Estimated by a model fitted to DFT

crystal  theory  remark  work of separation [J/m2]
cubic cobalt aluminide (110)/orthorhombic lanthanum yttrium oxide (001) interface  ML-estimated r²SCAN+rVV10  this method failed a lab check: work of separation  1.53
orthorhombic nickel germanide (001)/rhombohedral potassium bromate (11-20) interface  ML-estimated r²SCAN+rVV10  this method failed a lab check: work of separation  1.27
tetragonal Ir3Si (101)/trigonal strontium metaantimonate (11-20) interface  ML-estimated r²SCAN+rVV10  this method failed a lab check: work of separation  2.34
orthorhombic GeAsSe (001)/cubic cesium hydride (100) interface  ML-estimated r²SCAN+rVV10  -  0.3